Estimates for ideal, clean interfaces

| Compound | Method | Remark | Result |
|---|---|---|---|
| film of InSb(110) on RbLaSe2(10-14) | ML-r2SCAN+rVV10 | - | ideal work of separation (W_sep) 0.4 J/m2 |
| Ag(001) on ReB2(10−10) (rhenium diboride structure) | ML-r2SCAN+rVV10 | this method has passed no lab check, and failed one on pairs that react | separation work 2.98 J/m2 |